Estimated by a model fitted to DFT

* MgPd(110)/BaSrTi$_{2}$O$_{6}$(100) [perovskite (110)] stack: ML-predicted r2SCAN+rVV10 (remark: this method failed a lab check: work of separation) work of separation (WoS) 1.52 J m-2